| compound | symmetry | functional | shear modulus [GPa] |
|---|---|---|---|
| NiPb2GeO6 | No. 87 | ML-r2SCAN meta-GGA | 76 |